an ML model of a learned potential predicts that amorphous Se76Y24 oxynitride with 37% N has a density of 4.20 g/cm^3.

an ML model of a learned potential gives amorphous Si56Sr39La5 oxide a density of 3.49 g/cm^3.